## Y₂ZrS₅ (space group Pnma), 300 K
ML-r²SCAN results
lattice heat diffusivity: 1.86 mm²/s